# Machine-learning estimates for known or invented materials (not simulated directly)

With ML-r²SCAN, we obtain for amorphous Mg42As29Al29 oxide (remark: a learned potential made the glass) an estimated gap with tail states of 3.62 eV.
With ML-HSE06, we obtain for amorphous Al50Sc30Si20 oxide (remark: a learned potential made the glass) an estimated gap with tail states of 5.48 eV.
Calculations on Mg23.3Ga18.7Ti3.7O45.6N8.7 glass with ML-HSE06 (remark: a learned potential made the glass) yield an estimated gap with tail states of 3.61 eV.
Calculations on Si15.5Al13.9Ta5.8Y3.5O40.4N20.8 glass with ML-HSE06 (remark: a learned potential made the glass) yield an estimated gap with tail states of 3.88 eV.
With ML-HSE06, we obtain for arsenic-antimony-selenium glass (30 at.% As, 17 at.% Sb and 53 at.% Se) (remark: a learned potential made the glass) an estimated gap without tail states of 1.98 eV.
With ML-HSE06, we obtain for La16.1Al13.4Si8.8O61.8 glass (remark: a learned potential made the glass) an estimated gap with tail states of 5.46 eV.
With ML-r²SCAN, we obtain for amorphous Te78Ta22 oxide (remark: a learned potential made the glass) an estimated gap with tail states of 2.49 eV.
Calculations on Ge23.5Ta11.6O42.8N22.1 glass with ML-r²SCAN (remark: a learned potential made the glass) yield an estimated gap with tail states of 2.52 eV.
Calculations on amorphous La59As24Mg17 oxide with ML-HSE06 (remark: a learned potential made the glass) yield an estimated gap with tail states of 4.92 eV.
With ML-r2SCAN+D3, we obtain for arsenic-sulfur glass (29 at.% As and 71 at.% S) (remark: a learned potential made the glass) an estimated gap without tail states of 2.15 eV.
With ML-r2SCAN+D3, we obtain for silicon-arsenic-antimony-tellurium glass (19 at.% Si, 7 at.% As, 13 at.% Sb and 61 at.% Te) (remark: a learned potential made the glass) an estimated gap without tail states of 1.21 eV.
Calculations on Y19Si19O52.7N9.3 glass with ML-HSE06 (remark: a learned potential made the glass) yield an estimated gap with tail states of 4.74 eV.
With ML-HSE06, we obtain for Mg32.7Ta11.5O44.7N11.2 glass (remark: a learned potential made the glass) an estimated gap with tail states of 3.94 eV.
Calculations on Si27.2Mg6.5Al2.2O64.2 glass with ML-r²SCAN (remark: a learned potential made the glass) yield an estimated gap with tail states of 4.57 eV.
Calculations on Al21.7Si15.7O59.4N3.1 glass with ML-r²SCAN (remark: a learned potential made the glass) yield an estimated gap with tail states of 3.95 eV.
With ML-HSE06, we obtain for Si27La11.6O41.1N20.2 glass (remark: a learned potential made the glass) an estimated gap with tail states of 4.39 eV.
With ML-HSE06, we obtain for amorphous Si75Al16V9 oxide (remark: a learned potential made the glass) an estimated gap with tail states of 4.78 eV.
With ML-r2SCAN+D3, we obtain for silicon-antimony-tellurium-sulfur glass (11 at.% Si, 3 at.% Sb, 78 at.% Te and 8 at.% S) (remark: a learned potential made the glass) an estimated gap without tail states of 1.03 eV.
With ML-r²SCAN, we obtain for Mg46.1Sc6.9O28.2N18.8 glass (remark: a learned potential made the glass) an estimated gap with tail states of 2.13 eV.
Calculations on amorphous Al13Sb12Se55Te20 with ML-HSE06 (remark: a learned potential made the glass) yield an estimated gap without tail states of 1.57 eV.
Calculations on amorphous Ga13Te78S9 with ML-HSE06 (remark: a learned potential made the glass) yield an estimated gap without tail states of 1.23 eV.
With ML-r2SCAN+D3, we obtain for amorphous As34Te41Se25 (remark: a learned potential made the glass) an estimated gap without tail states of 1.17 eV.
Calculations on amorphous Sb10As10Te60Se20 with ML-r2SCAN+D3 (remark: a learned potential made the glass) yield an estimated gap without tail states of 0.96 eV.
With ML-r2SCAN+D3, we obtain for silicon-tellurium-sulfur glass (21 at.% Si, 12 at.% Te and 67 at.% S) (remark: a learned potential made the glass) an estimated gap without tail states of 1.98 eV.